Surrogate-model predictions

* hexagonal LiO(10-10) covered by wurtz-kesterite Ag2ZnSiS4(010): surrogate r2SCAN+rVV10 work of separation 0.29 J/m²
* tetragonal PbTiO3(100) covered by trigonal Sc2C(01-11): surrogate r2SCAN+rVV10 (remark: this method failed a lab check: work of separation) work of separation 2.38 J/m²
* L12 HfIr3(111) covered by orthorhombic TiGe2(010): surrogate r2SCAN+rVV10 work of separation 3.89 J/m²
* orthorhombic SrZrO3(101) covered by cubic NdSe(100): surrogate r2SCAN+rVV10 (remark: this method failed a lab check: work of separation) work of separation 1.55 J/m²
* P4/mmm CuAu(110) on Fm-3m Co2MnSi(111): surrogate r2SCAN+rVV10 work of separation 3.31 J/m²
* cubic Laves phase HfMo2(111) covered by B2 YAg(110): surrogate r2SCAN+rVV10 work of separation 3.42 J/m²
* cubic InAs(111)A covered by trigonal Sb2Te(0001): surrogate r2SCAN+rVV10 (remark: this method failed a lab check: work of separation) work of separation 0.41 J/m²
* tetragonal Pd4Se(100) covered by fcc Au(111): surrogate r2SCAN+rVV10 work of separation 2.96 J/m²
* P4/nmm Ta2Se(001) on Fm-3m Ag(100): surrogate r2SCAN+rVV10 work of separation 0.92 J/m²
* rhombohedral CsICl2(01-12) covered by hexagonal GaN(0001)B: surrogate r2SCAN+rVV10 work of separation 0.79 J/m²
* Cmmm Ta5B6(010) on Fm-3m Rb2TeCl6(100): surrogate r2SCAN+rVV10 (remark: this method failed a lab check: work of separation) work of separation 0.43 J/m²
* Fm-3m Li2S(110) on P-4m2 InGaP2(112) [zincblende (110)]: surrogate r2SCAN+rVV10 work of separation 1.21 J/m²
* cubic LaSe(100) covered by tetragonal Mo5Si3(100): surrogate r2SCAN+rVV10 work of separation 2.32 J/m²
* Ba(110) on polar orthorhombic hafnia-structured ZrO2(210): surrogate r2SCAN+rVV10 (remark: this method failed a lab check: a work of adhesion's change between two substrates) work of separation 1.26 J/m²
* cubic KHgF3(110) covered by cubic BeSe(110): surrogate r2SCAN+rVV10 work of separation 1.99 J/m²
* orthorhombic CaCl2(010) covered by cubic TiC(100): surrogate r2SCAN+rVV10 (remark: this method failed a lab check: work of separation) work of separation 0.37 J/m²
* NiAl(110) on ZrSiO4(101): surrogate r2SCAN+rVV10 (remark: this method failed a lab check: a work of adhesion's change between two substrates) work of separation 1.14 J/m²
* Rh(001) on V2O5(001): surrogate r2SCAN+rVV10 (remark: this method failed a lab check: a work of adhesion's change between two substrates) work of separation 1.23 J/m²
* orthorhombic InI(010) covered by α-Pt2Si(112): surrogate r2SCAN+rVV10 (remark: this method failed a lab check: work of separation) work of separation 1.1 J/m²
* Hf(0001) on ZnGa2O4(001) (spinel structure): surrogate r2SCAN+rVV10 (remark: this method failed a lab check: a work of adhesion's change between two substrates) work of separation 3.17 J/m²
* orthorhombic OsP2(101) covered by monoclinic AlNbO4(001): surrogate r2SCAN+rVV10 work of separation 0.68 J/m²
* cubic ScPd3(100) covered by fcc Co(100): surrogate r2SCAN+rVV10 work of separation 3.55 J/m²
* monoclinic YNbO4(010) covered by cubic Ir(111): surrogate r2SCAN+rVV10 (remark: this method failed a lab check: work of separation) work of separation 0.89 J/m²
* P4/nmm BaZrN2(001) on I4/mcm Ba3SiO5(112): surrogate r2SCAN+rVV10 work of separation 0.82 J/m²